Estimates, from a fitted model

# ML-estimated band gap [eV]; ML-estimated elastic modulus [GPa]; ML-estimated bulk modulus [GPa]; ML-estimated atomic volume Ω [Å³]; ML-estimated highest phonon frequency [cm⁻¹]
Sr0.2Ca0.8CrO4: 2.66 74 79 14.29 945
Bi1.988Ca0.012Te3 (R-3m): 0.19 47.0 34 33.8 136
La6Ti2Cd3Te16: 0.46 53 42 31.3 222
Mg2TiS4: 1.97 82 61 19.87 427
Ba4In0.97Al0.03AgSe6: 2.32 54 42 30.3 231
SiAsSe3: 1.72 30.3 22 25.5 548
Zn0.57O0.55Al0.43P0.45: 2.39 138 110 14.79 619
Rb2Ag2SiO4: 3.00 39.1 41 18.29 927